ML-r2SCAN+rVV10 predicts that La(111) on TiSi2(010) (C54 structure) (remark: this method failed a lab check) has a work of separation of 2.80 J/m².